Estimates, from a fitted model

Columns: ML-estimated energy gap [eV]; ML-estimated atomic volume Ω [Å³]; ML-estimated melting point [K]; ML-estimated formation enthalpy [eV/at.]
Se4Ga4Si19 | 1.3 20.8 1170 -0.20
EuRh₂S₄ | 0.75 18.35 1471 -1.05
CoLaSe₃ | 0.39 21.8 1392 -1.28
SmErS₃ | 2.2 22.5 1841 -2.34
Pb0.94Ba0.06Se | 0.31 29.2 1333 -0.58
CuC0.952S0.99N0.952Br0.01 | 3.8 17.01 763 0.16
Al1.51Ga0.49O3 (C2/m) | 6.5 9.57 2176 -3.16
Rb2InH2Cl5O | 4.7 23.8 590 -1.60
Cu₀.₀₅Li₀.₉₅GaO₂ (#33) | 3.6 10.76 1681 -2.29
Tl₂HgPb₂S₆ | 1.5 25.9 812 -0.31
SrBrI | 5.5 35.2 944 -2.24
In₂CoPbS₅ | 1.3 21.9 1219 -0.64
Y(LiTe)₃ | 1.8 25.9 1316 -1.33
Sr3CaNb2O9 | 3.9 13.88 2270 -3.25
Gd3.3Sc0.7S6 | 1.9 22.0 1812 -2.31
Ca0.99Mg0.01Se | 4.1 26.0 2395 -2.30